| crystal | space group | system | functional | remark | result |
|---|---|---|---|---|---|
| cadmium(0001) deposited on ζ-Fe2N-structured dimolybdenum carbide (110) | - | - | ML-r2SCAN+rVV10 | this method failed a lab check | W_sep 2.4 J m-2 |
| cobalt(0001) deposited on tugarinovite-structured molybdenum dioxide (100) | - | - | ML-r2SCAN+rVV10 | this method failed a lab check | W_sep 1.9 J m-2 |
| melt-quenched amorphous Ta0.85Si0.13Nb0.02O2.435 | - | - | ML-r2SCAN+rVV10 | a learned potential made the glass | elastic modulus 87 GPa |
| tetragonal Ba3 Mg4 Zr1 | P4/mmm | - | ML-r2SCAN meta-GGA | - | Drude plasma energy ħΩ_p 2.7 eV |
| monoclinic O25 P12 | P2_1/m | - | ML-GW (G₀W₀@r2SCAN) | - | estimated band gap Eg 7.9 eV |
| monoclinic Mo13 Ti3 | C2/m | - | ML-GGA-PBEsol | - | bulk resistivity at room temperature 10 μΩ cm |
| scandium diboride contact on H-terminated diamond(110) | - | - | ML-r2SCAN with HSE06 band edges | this method failed a lab check | n-SBH 4.9 eV |
| hexagonal Mg1 N3 Th2 | P6_3/mmc | - | ML-GGA-PBEsol | - | elastic shear modulus 62 GPa |
| actinium bromide (10-10) contacted by thorium monoselenide (100) | - | - | ML-r2SCAN+rVV10 with HSE06 band edges | this method failed a lab check | n-SBH 0.5 eV |
| YZn2Cu6Rh3 | C2/m | - | ML-r2SCAN meta-GGA | - | bulk modulus B 152 GPa |
| bcc La | - | Sb at infinite dilution | ML-r2SCAN meta-GGA | - | solution energy relative to the elemental solute -2.4 eV |
| melt-quenched amorphous La0.51Te0.29Bi0.2O1.645 | - | - | ML-r2SCAN+rVV10 | a learned potential made the glass | gravimetric density 6.3 g cm⁻³ |